A fitted model's guesses for real and hypothetical materials.

When amorphous Si90Zr6B4 oxide is calculated with ML-DFT-r2SCAN (remark: a learned potential made the glass), the zero-frequency dielectric constant is 4.12. We ran ML-DFT-r2SCAN on a-Zr0.59Al0.24P0.17O1.965 (remark: a learned potential made the glass) and found that its zero-frequency dielectric constant is 15.0. We ran ML-DFT-r2SCAN on amorphous Ta88Al12 oxynitride with 70% N (remark: a learned potential made the glass) and found that its zero-frequency dielectric constant is 24.4. We ran ML-DFT-r2SCAN on a-In0.69Zn0.17Sn0.14O1.49 (remark: a learned potential made the glass) and found that its zero-frequency dielectric constant is 15.7. We ran ML-DFT-r2SCAN on amorphous Se93Hf7 oxynitride with 47% N (remark: a learned potential made the glass) and found that its zero-frequency dielectric constant is 10.2. When a-Ge0.45As0.21Te0.34 is calculated with ML-DFT-r2SCAN (remark: a learned potential made the glass), the zero-frequency dielectric constant is 26.4. When a-Ge0.62Nb0.22Si0.16O2.11 is calculated with ML-DFT-r2SCAN (remark: a learned potential made the glass), the zero-frequency dielectric constant is 7.05. We ran ML-DFT-r2SCAN on a-Ga0.41Ge0.36Sn0.23O1.795 (remark: a learned potential made the glass) and found that its zero-frequency dielectric constant is 10.9.